Machine-learning estimates for real and hypothetical materials (not simulated directly)

| Crystal | Space group | Functional | ω_p [eV] |
|---|---|---|---|
| rhombohedral Ca3YFe8 | R3m | ML-r2SCAN | 2.99 |